Estimates, from a fitted model

For each compound: ML-estimated band gap E_g [eV]; ML-estimated static relative permittivity; ML-estimated heat of formation [eV/atom]; ML-estimated polycrystalline bulk modulus [GPa]
CsLuZnSe3 is 2.6 11.1 -1.6 27
Gd3Ga0.8NiSb0.2S7 is 1.9 16.7 -1.7 70
Y0.15Al0.85AsO4 is 5.7 6.0 -2.4 45
Sr2Ni0.73Zn0.27TeO6 is 3.8 14.1 -2.3 140
Ti0.4C0.6O2 is 3.4 16.8 -2.1 34
orthorhombic BaScNaSe3 (Cmcm) is 2.2 15.4 -1.9 42
rhombohedral Ag3GaS3 (R3c) is 2.0 13.3 -0.39 44
Pr0.9212Sm0.0588Sb0.81Te1.21 is 0.43 24.2 -1.3 60
K2P2PbO7 is 4.5 14.7 -2.3 41
Gd2SNIO11 is 4.4 9.6 -1.9 56
Na2CdSnO4 is 3.5 10.9 -1.8 100
AlV(SeO4)2 is 2.8 14.4 -1.8 40
Sr0.8Mg1.2NbN3 is 2.4 19.2 -1.2 110
PSeBr is 2.4 9.9 -0.28 14
V9Fe3Tc2O34 is 1.8 12.2 -2.1 66
CaGd0.06Ce1.94S4 is 2.2 18.3 -2.4 69
Zn0.8S0.7Ga0.2P0.3 is 2.7 9.6 -0.9 77
Cu2.01Zn1.03Sn0.98Se3.99O0.01 is 1.0 12.4 -0.49 62
La3CuSnS7 is 2.3 15.4 -1.8 59
KIn0.05Ga0.95O2 is 4.6 8.6 -2.2 69
Cs2AgPS4 (P-1) is 2.7 7.7 -0.9 17
Sb0.81Bi0.19SI is 1.7 53 -0.34 21
K8Zn3GeAs6 is 1.1 10.9 -0.55 24
Ba2Gd2Sn4O13 is 4.1 17.9 -2.7 160
Hg0.9Zn0.1Te is 0.15 19.6 -0.19 44
Li2GeP2 is 1.9 11.2 -0.50 43
In2CuS4 is 1.1 14.0 -0.64 69
Zn6S4.9Se0.1Cl2 is 2.8 9.2 -1.1 47
CrSb2Se6 is 0.56 33.4 -0.32 34
BI6Cl3 is 1.8 5.0 -0.33 7.7
Al0.8Ga0.2As0.559Sb0.441 is 1.5 11.9 -0.41 66
NaBePS4 is 3.7 7.6 -0.9 26